Calculated results with some random noise added

Calculations on the Au interstitial in charge state +1 in α-Al2O3 with approximate r2SCAN yield a migration energy (in all three dimensions) of 1.48 eV.